Crystal	Space group	Functional	Absorption cross section per unit volume of a small sphere in water from 700 to 1350 nm [μm²/μm³]
SrCu₂AuAl	I4mm, #107	ML-r²SCAN	3.63
RhPt₂Al₄	R3̄m, #166	ML-r²SCAN	5.51